# Surrogate-model predictions for materials that may not exist

Calculations on CdAlSiP3 (C2221) with ML-HSEsol (remark: without LO-TO splitting) yield a highest zone-center phonon of 504 cm-1.
With ML-r2SCAN+U, we obtain for Na<sub>5</sub>Ce<sub>3</sub>O<sub>8</sub> (R-3m) (remark: without LO-TO splitting) a highest zone-center phonon of 512 cm-1.
With ML-r²SCAN, we obtain for Nd<sub>2</sub>TeO<sub>6</sub> (P2<sub>1</sub>2<sub>1</sub>2<sub>1</sub>) (remark: without LO-TO splitting) a highest zone-center phonon of 740 cm-1.
Calculations on Li<sub>2</sub>Gd<sub>6</sub>O<sub>9</sub>F<sub>2</sub> (Cc) with ML-r²SCAN (remark: without LO-TO splitting) yield a highest zone-center phonon of 644 cm-1.
With ML-r²SCAN, we obtain for CaAgAsO<sub>4</sub> (Pnma) (remark: without LO-TO splitting) a highest zone-center phonon of 844 cm-1.
With ML-r2SCAN+rVV10, we obtain for Ba2GeTe2Se2 (P21/m) (remark: without LO-TO splitting) a highest zone-center phonon of 276 cm-1.
Calculations on Sn2Ge2Se6 (P21/c) with ML-r2SCAN+rVV10 (remark: without LO-TO splitting) yield a highest zone-center phonon of 299 cm-1.
With ML-PBE0, we obtain for SrHf<sub>4</sub>N<sub>6</sub> (P-4m2) (remark: without LO-TO splitting) a highest zone-center phonon of 798 cm-1.
With ML-r²SCAN, we obtain for HfZr<sub>2</sub>NbN<sub>4</sub> (P1) (remark: without LO-TO splitting) a highest zone-center phonon of 578 cm-1.
Calculations on CaMg5S6 (C2/m) with ML-r2SCAN+rVV10 (remark: without LO-TO splitting) yield a highest zone-center phonon of 361 cm-1.
Calculations on SrBa<sub>2</sub>WO<sub>6</sub> (R3) with ML-r²SCAN (remark: without LO-TO splitting) yield a highest zone-center phonon of 800 cm-1.
With ML-HSEsol, we obtain for AgCd<sub>2</sub>AlTe<sub>4</sub> (I-42m) (remark: without LO-TO splitting) a highest zone-center phonon of 311 cm-1.
With ML-r2SCAN+rVV10, we obtain for BiScS<sub>3</sub> (P2<sub>1</sub>/m) (remark: without LO-TO splitting) a highest zone-center phonon of 345 cm-1.
Calculations on C<sub>13</sub>H<sub>21</sub>ClO<sub>4</sub> (P-6) with ML-r²SCAN (remark: without LO-TO splitting) yield a highest zone-center phonon of 3162 cm-1.
Calculations on KIn2Br3 (I4/mmm) with ML-r2SCAN+rVV10 (remark: without LO-TO splitting) yield a highest zone-center phonon of 141 cm-1.
With ML-r2SCAN+rVV10, we obtain for dirubidium telluride (Pnma) (remark: without LO-TO splitting) a highest zone-center phonon of 112 cm-1.
With ML-r²SCAN, we obtain for K2Pd(SO4)2 (P-1) (remark: without LO-TO splitting) a highest zone-center phonon of 1255 cm-1.
Calculations on GaAgHg<sub>2</sub>Se<sub>2</sub>S<sub>2</sub> (Pnma) with ML-r2SCAN+rVV10 (remark: without LO-TO splitting) yield a highest zone-center phonon of 344 cm-1.
With ML-r²SCAN, we obtain for Ca<sub>2</sub>Ag<sub>2</sub>ZrO<sub>5</sub> (C2/m) (remark: without LO-TO splitting) a highest zone-center phonon of 645 cm-1.
With ML-r²SCAN, we obtain for GdLaScSbO<sub>7</sub> (Imma) (remark: without LO-TO splitting) a highest zone-center phonon of 760 cm-1.
Calculations on MnGa<sub>3</sub>NiCl<sub>2</sub>O<sub>12</sub> (P4/mmm) with ML-r2SCAN+U (remark: without LO-TO splitting) yield a highest zone-center phonon of 974 cm-1.
With ML-r²SCAN, we obtain for MoMn<sub>2</sub>P<sub>12</sub> (C2/c) (remark: without LO-TO splitting) a highest zone-center phonon of 520 cm-1.
With ML-r2SCAN+U, we obtain for Mg14NiFeO16 (P1) (remark: without LO-TO splitting) a highest zone-center phonon of 614 cm-1.
Calculations on monoclinic NaSc3Cu4Ge3S11 (C2/m) with ML-r²SCAN (remark: without LO-TO splitting) yield a highest zone-center phonon of 371 cm-1.